Estimates, from a fitted model

# ML-estimated Young modulus [gigapascals]; ML-estimated enthalpy of formation [eV per atom]; ML-estimated shear modulus [GPa]
Ti0.7W0.3C, 519 -0.77 220
Ni6Sn5 [C2/c], 151 -0.29 56
ordered Ge0.125Sn0.875O2, 261 -2.0 102
Sc7V3S12Se6, 73 -1.6 28.5
Ge0.93Sn0.07, 106 -0.01 45.3
H0.9Hf0.1As, 32.4 -0.05 12.9
Nb1.85Fe1.15 [P6_3/mmc], 225 -0.08 81
Gd2CaAl2O7, 261 -3.6 109